Estimates, from a fitted model

Columns: ML-estimated band-gap energy [eV]; ML-estimated fusion temperature [K]
AgIn$_{0.97}$Ga$_{0.03}$Te$_2$: 1.00, 1000
monoclinic DyAgGeS$_4$ (P2$_1$/c): 2.52, 1200
Ba$_2$As$_{1.78}$Bi$_{0.22}$Se$_5$: 1.36, 1100
InCuGeS$_4$: 2.22, 1200
La$_{1.4}$Bi$_{0.6}$S$_3$: 1.44, 1600
monoclinic Ti$_2$V$_4$H$_2$O$_{15}$ (P2$_1$/c): 2.52, 1100
Sm$_4$Ge$_2$S$_3$O$_7$: 3.19, 1800
Sr$_2$Ag$_2$AsP: 0.84, 1400
Ca$_2$InSbO$_6$: 4.03, 2200
InP$_2$S$_7$Tl$_2$: 2.41, 880
Cs$_6$MgO$_4$: 2.33, 870
Pb$_{0.95}$Hg$_{0.05}$S: 0.54, 1300
RbSn0.6Te0.4I3: 1.07, 680
Sn$_{0.21}$Cu$_{0.79}$Al$_2$O$_4$: 3.15, 1800
Ba2.4Sr0.6MgGeN4: 2.18, 1400
Cu$_2$NF: 1.70, 840